Rough figures, taken from calculations and perturbed at random

monoclinic HfO2 (space group P21/c, No. 14), sulfur-niobium pair (S_{O}–Nb_{Hf}) by approximate HSE06 hybrid DFT (remark: Nb_Hf–S_O(+7) may not be converged; a level of Nb_Hf–S_O may be missing) → (7+/5+) level relative to the valence band maximum 0.95 eV